Predictions of a model fitted to DFT (not simulated directly):

formula	space group	functional	estimated band gap [eV]
SrSnGePbS4	R3m	ML-r2SCAN+rVV10	0.68